According to ML-r2SCAN, intermetallic V2Rh3Pd3 [Pm, monoclinic] has a Pugh's ductility index (B/G) of 2.54.
According to ML-r2SCAN, intermetallic YbZn12Ga2Pt3 [F222, orthorhombic] has a Pugh's ductility index (B/G) of 2.70.
At the ML-r²SCAN+rVV10 level, Y5PSe4 [C2/m, monoclinic] shows a Pugh's ductility index (B/G) of 1.77.
According to ML-r²SCAN+rVV10, BaSrGe [I4/mmm] has a Pugh's ductility index (B/G) of 1.69.